A fitted model's guesses for materials that may not exist

1. SiO2/HfO2 (amorphous, oxide dipole layer with Ta/V = 50/50): ML-r2SCAN meta-GGA (remark: a learned potential made the glass; this method failed a lab check; the HfO2 is largely crystalline) V_t shift -0.288 V
2. amorphous Mo–As–Sb (16 at.% Mo, 5 at.% As and 79 at.% Sb): ML-r²SCAN+rVV10 (remark: a learned potential made the glass) E 41.4 GPa
3. Pm-3m YMg(110) on P63/mmc BN(0001): ML-r²SCAN+rVV10 with HSE06 band edges (remark: this method failed a lab check) electron barrier height 1.55 eV
4. junction between Zn0.625Cd0.375Te and Zn0.75Cd0.25Te on a (001) In0.625Al0.375Sb substrate: ML-HSE06 with spin–orbit coupling (remark: this method failed a lab check) conduction band discontinuity ΔE_c (positive if higher in the second layer) 0.06 eV
5. amorphous ZnZrON (37.6 at.% Zn, 8.8 at.% Zr, 50.4 at.% O and 3.2 at.% N): ML-r²SCAN with HSE06's shift (remark: a learned potential made the glass; this method failed a lab check) predicted optical band gap (Tauc) 2.86 eV
6. trigonal Be15CrO16 (P-3c1): ML-r²SCAN+U (remark: without LO-TO splitting) top zone-centre optical mode 1030 1/cm
7. orthorhombic Hf3Te3N2 (Cmcm): ML-r2SCAN meta-GGA modulus of rigidity (G) 28.6 GPa
8. tetragonal Ir5SnP (P4/mmm): ML-PBEsol with spin–orbit coupling ρ(300 K) 32.7 μΩ-cm